Predictions of a model fitted to DFT for possibly hypothetical materials (not calculations).

Calculations on potassium rubidium thallium chloride (K6Rb4Tl15Cl25) (C2/m, #12) with ML-r²SCAN+rVV10 shifted to the HSE06 gap yield an optical constant n at 589 nm of 1.9.

With ML-r²SCAN and PBEsol+U, we obtain for indium gallium cobalt sulfide (InGa3Co2S8) (P-1, #2) an electronic polarizability of 48 Å³ per formula unit.